# ML estimates for materials that may not exist (not first-principles results)

Calculations on NpAgKS3 (Cmcm) with ML-r²SCAN yield an elastic constant C66 of 15.0 GPa.

With ML-r²SCAN, we obtain for Au2IrGa2InLa3 (Cmcm) an elastic constant C66 of 29.2 GPa.

With ML-r²SCAN, we obtain for CuGa3La2P4 (P-4m2) an elastic constant C66 of 39.2 GPa.

With ML-r²SCAN, we obtain for Y4Ba3 (I4/mmm) an elastic constant C66 of 11.7 GPa.

Calculations on Sn3Cu2Co6Ga9 (Imma) with ML-r2SCAN+rVV10 yield an elastic constant C66 of 63.3 GPa.

Calculations on Ir4FeCr3 (I4/mmm) with ML-r²SCAN yield an elastic constant C66 of 178.1 GPa.

Calculations on AgCo2Nb (P4/mmm) with ML-r²SCAN yield an elastic constant C66 of 92.0 GPa.

With ML-r²SCAN, we obtain for AgGa5 (Cm) an elastic constant C66 of 20.9 GPa.

Calculations on Ga2AlNb6Y6 (I4/mmm) with ML-r²SCAN yield an elastic constant C66 of 44.8 GPa.

With ML-r²SCAN, we obtain for Cd4MgO5 (C2/m) an elastic constant C66 of 60.4 GPa.

With ML-r²SCAN, we obtain for HfCo3Y4Si4 (P-4m2) an elastic constant C66 of 90.7 GPa.

Calculations on MnPd5 (Cmmm) with ML-r²SCAN yield an elastic constant C66 of 87.2 GPa.

With ML-r2SCAN+rVV10, we obtain for C11H8N2S (P2_1) an elastic constant C66 of 4.8 GPa.

Calculations on Mg12La (I4/mmm) with ML-r²SCAN yield an elastic constant C66 of 26.3 GPa.

With ML-r²SCAN, we obtain for Al3Ti4Y2C3 (C2/c) an elastic constant C66 of 101.1 GPa.

With ML-r²SCAN, we obtain for Sc4MoRu5 (P4/mmm) an elastic constant C66 of 64.2 GPa.

With ML-r²SCAN, we obtain for Pd6TiSc5 (Cm) an elastic constant C66 of 38.7 GPa.

With ML-r²SCAN, we obtain for IrRh2Te3 (P4/mmm) an elastic constant C66 of 56.4 GPa.

With ML-r2SCAN+rVV10, we obtain for TlTe2Cl4 (P1) an elastic constant C66 of 5.4 GPa.

Calculations on PtPdBaLa (Amm2) with ML-r²SCAN yield an elastic constant C66 of 23.8 GPa.

Calculations on PtMoZr2 (P4/mmm) with ML-r²SCAN yield an elastic constant C66 of 55.5 GPa.

With ML-r²SCAN, we obtain for Pt3Cu2VTi2 (I4mm) an elastic constant C66 of 123.8 GPa.

With ML-r²SCAN, we obtain for MgFe2VB4 (Pmmm) an elastic constant C66 of 180.6 GPa.

Calculations on Bi3Ga2V3Mn2O16 (P1) with ML-r2SCAN+U yield an elastic constant C66 of 52.4 GPa.

Calculations on La9AlSn2 (P4/mmm) with ML-r²SCAN yield an elastic constant C66 of 27.4 GPa.

Calculations on RhEr2Si3 (Fddd) with ML-r²SCAN yield an elastic constant C66 of 65.7 GPa.

With ML-r²SCAN, we obtain for Hf3BeN (Cmcm) an elastic constant C66 of 120.1 GPa.

Calculations on Pd4RhSc5 (P4/mmm) with ML-r²SCAN yield an elastic constant C66 of 45.7 GPa.

With ML-r2SCAN+rVV10, we obtain for Au2BaAs (Imm2) an elastic constant C66 of 17.4 GPa.

Calculations on PdMg3S4 (P2_1/m) with ML-r2SCAN+U yield an elastic constant C66 of 36.2 GPa.

With ML-r²SCAN, we obtain for Ru2Ni3Y2 (C2/m) an elastic constant C66 of 54.2 GPa.

With ML-r²SCAN, we obtain for Ir5Sc4Cu (P4/mmm) an elastic constant C66 of 95.8 GPa.